Estimated by a model fitted to DFT

crystal; functional; remark; work of separation [J/m²]
Ag(100) (Fm3̄m) on top of Os(0001) (P6₃/mmc); estimated r2SCAN+rVV10; -; 3.14
Ti(0001) (P6₃/mmc) on top of Pr₂O₂Te(103) (I4/mmm); estimated r2SCAN+rVV10; this method failed a lab check: work of separation; 2.1